Neural-network predictions for real and hypothetical materials.

We ran ML-r2SCAN+rVV10 with HSE06 band edges on Rh(001) on top of TeO$_2$(100) (paratellurite structure) and found that its electron barrier is 2.22 eV.